Surrogate-model predictions for known or invented materials (not calculations).

TlKSn2O3 (R-3m) | ML-r2SCAN+rVV10 | shear modulus 20.0 GPa
Al<sub>0.625</sub>Ga<sub>0.375</sub>As<sub>0.8125</sub>P<sub>0.1875</sub>/Sn<sub>0.0625</sub>Ge<sub>0.9375</sub>, pseudomorphic on GaAs(110) | ML-HSE06 + spin-orbit coupling (remark: this method failed a lab check) | hole barrier from the first layer into the second -1.22 eV
BaMgAl (Pnma, no. 62) | ML-DFT-r2SCAN | plasma frequency 2.63 eV
yttrium scandate (001) (Pnma, no. 62), from the bulk band edges | ML-DFT-HSE06 | ionization potential 6.62 eV
amorphous As33Si17Se50 | ML-r2SCAN+D3 (remark: a learned potential made the glass) | formation energy -0.17 eV/atom
Ca<sub>6</sub>GaP<sub>5</sub> (P6<sub>3</sub>/mcm, no. 193), Ca on the Ga site (Ca<sub>Ga</sub>) | ML-r2SCAN with HSE06 band edges (remark: further charges may be stable) | transition level above valence band (0/-1) 0.34 eV
a-Si<sub>0.6</sub>Sr<sub>0.4</sub>O<sub>0.97</sub>N<sub>0.42</sub>/Ge interface | ML-r2SCAN with hybrid band edges (remark: a learned potential made the glass; this method failed a lab check) | electron barrier 2.90 eV
Zr<sub>3</sub>Cu<sub>3</sub>O (Fd-3m, no. 227), interchange of one Cu atom and one Zr atom, charge: 0 | ML-DFT-r2SCAN | energy to exchange two nearby atoms 1.82 eV
Ga(010)/Sr-ended SrZrO<sub>3</sub>(101) stack | ML-r2SCAN+rVV10 with HSE06 band edges | electron barrier 1.42 eV
Ga₂CdGeSeS₃ (Cm) | ML-r2SCANh | electronic permittivity 6.71
Be<sub>3</sub>Ti/a-HfO<sub>2</sub>, with 2 O/nm² at the interface | ML-DFT-r2SCAN (remark: a learned potential made the glass; this method failed a lab check) | effective work function 3.67 eV
GaAs0.375Sb0.625/Al0.6875Ga0.3125As0.6875Sb0.3125 on InP(001) | ML-HSE06 + spin-orbit coupling (remark: this method failed a lab check) | electron barrier from the first layer into the second 0.34 eV
ZnMnFeCu (F-43m, no. 216) | ML-DFT-r2SCAN | formation energy 0.04 eV per atom
Ca<sub>2</sub>ZrSiN<sub>4</sub> (Pmn2<sub>1</sub>, no. 31) | ML-DFT-r2SCAN | hole mass 1.53 m_e
LaPtPO (P-1) | ML-r2SCAN+rVV10 | formation energy -2.16 eV per atom
Y<sub>3</sub>Cu<sub>2</sub> (Cmc2<sub>1</sub>, no. 36) | ML-r2SCAN+rVV10 | plasma frequency 2.21 eV
PtZrS<sub>4</sub> homobilayer | ML-r2SCAN+rVV10 (remark: this method failed a lab check) | work of separation 0.305 J/m²
CsVWO<sub>6</sub> (P-31c, no. 163) | ML-DFT-HSE06 | estimated band gap 3.22 eV
non-crystalline Al<sub>34</sub>Ba<sub>11.3</sub>O<sub>39.4</sub>N<sub>15.3</sub> | ML-r2SCAN+rVV10 (remark: a learned potential made the glass) | Young's modulus 103 GPa
lanthanum hafnate (Fd-3m, no. 227) | ML-r2SCAN, quasi-harmonic to first order | mean linear thermal expansion at 300 K by r2SCAN 8.9 10⁻⁶/K
Ga<sub>0.8125</sub>Al<sub>0.1875</sub>As/Al<sub>0.375</sub>In<sub>0.625</sub>P, pseudomorphic on GaAs(110) | ML-HSE06 + spin-orbit coupling (remark: this method failed a lab check) | electron barrier from the first layer into the second 0.04 eV
amorphous iron-silicon-boron (80 at.% Fe, 7 at.% Si and 13 at.% B) | ML-DFT-r2SCAN (remark: a learned potential made the glass) | density 7.22 g/cm³
(NH<sub>4</sub>)<sub>3</sub>RbSn<sub>4</sub>Cl<sub>12</sub> (P-1, no. 2) | ML-r2SCAN+rVV10 | shear modulus 5.9 GPa
YCo2P2 (P4/nmm) | ML-DFT-r2SCAN | shear modulus 94 GPa